Q: What does ML-HSE06 + SOC give for an AlAs1−xSbx (x = 0.8125)/InxGa1−xSb (x = 0.125) heterostructure, strained to GaSb (110) (remark: this method failed a lab check)?
A: The conduction band discontinuity ΔE_c (positive if higher in In0.125Ga0.875Sb) is -0.45 eV.

Task: estimate the ML-HSE06 + SOC result for Al0.8125Ga0.1875As0.25Sb0.75/InP on InAs(001) (remark: this method failed a lab check).
Answer: conduction band discontinuity ΔE_c (positive if higher in InP) -0.82 eV

Task: estimate the ML-HSE06 + SOC result for a Ge/In0.3125Al0.0625Ga0.625As heterostructure, strained to AlAs (110) (remark: this method failed a lab check).
Answer: conduction band discontinuity ΔE_c (positive if higher in In0.3125Al0.0625Ga0.625As) -0.13 eV

Task: estimate the ML-HSE06 + SOC result for a Si1−xGex (x = 0.25)/Si1−xGex (x = 0.28125) heterostructure, strained to Si0.5Ge0.5 (001) (remark: this method failed a lab check).
Answer: conduction band discontinuity ΔE_c (positive if higher in Si0.71875Ge0.28125) 0.03 eV

Task: estimate the ML-HSE06 + SOC result for InAs0.0625P0.9375/In0.3125Ga0.6875As on InP(001) (remark: this method failed a lab check).
Answer: conduction band discontinuity ΔE_c (positive if higher in In0.3125Ga0.6875As) -0.26 eV

Q: What does ML-HSE06 + SOC give for an In0.125Al0.75Ga0.125As/InxGa1−xP (x = 0.75) heterostructure, strained to Al0.5Ga0.5P (110) (remark: this method failed a lab check)?
A: The conduction band discontinuity ΔE_c (positive if higher in In0.75Ga0.25P) is 0.03 eV.

Task: estimate the ML-HSE06 + SOC result for Hg0.4375Cd0.5625Te/Hg0.625Mg0.375S0.125Se0.875 on GaSb(001) (remark: this method failed a lab check).
Answer: conduction band discontinuity ΔE_c (positive if higher in Hg0.625Mg0.375S0.125Se0.875) -0.44 eV

Q: What does ML-HSE06 + SOC give for Al0.125Ga0.875As0.375P0.625/AlAs0.9375P0.0625 on Ge(110) (remark: this method failed a lab check)?
A: The conduction band discontinuity ΔE_c (positive if higher in AlAs0.9375P0.0625) is -0.14 eV.

Task: estimate the ML-HSE06 + SOC result for an InxGa1−xSb (x = 0.125)/InxAl1−xSb (x = 0.125) heterostructure, strained to InP (001) (remark: this method failed a lab check).
Answer: conduction band discontinuity ΔE_c (positive if higher in In0.125Al0.875Sb) 0.03 eV

Task: estimate the ML-HSE06 + SOC result for GaAs0.6875Sb0.3125/Hg0.3125Zn0.6875S0.5Se0.5 on In0.125Al0.875As(001) (remark: this method failed a lab check).
Answer: conduction band discontinuity ΔE_c (positive if higher in Hg0.3125Zn0.6875S0.5Se0.5) -0.44 eV

Q: What does ML-HSE06 + SOC give for In0.1875Al0.125Ga0.6875As0.875P0.125/Al0.75Ga0.25Sb on InAs(001) (remark: this method failed a lab check)?
A: The conduction band discontinuity ΔE_c (positive if higher in Al0.75Ga0.25Sb) is 1.06 eV.

Q: What does ML-HSE06 + SOC give for In0.1875Ga0.8125As0.625Sb0.375/In0.25Al0.75As0.3125Sb0.6875 on CdSe(001) (remark: this method failed a lab check)?
A: The conduction band discontinuity ΔE_c (positive if higher in In0.25Al0.75As0.3125Sb0.6875) is 0.94 eV.